Surrogate-model predictions for possibly hypothetical materials (not simulated directly):

| Compound | Symmetry | Method | Phonon free energy at 600 K [meV per atom] |
|---|---|---|---|
| monoclinic Li₂TeCl₆ | P2₁/c | ML-r2SCAN+rVV10 | -165 |
| monoclinic Ga₄BaO₇ | C2/c | ML-DFT-r2SCAN | -58 |